Estimates, from a fitted model

Columns: ML-estimated lattice parameter [ångströms]; ML-estimated Debye temperature [K]; ML-estimated shear modulus [GPa]
F4̄3m Co₁.₆Fe₀.₄CrGa: 5.692 390 70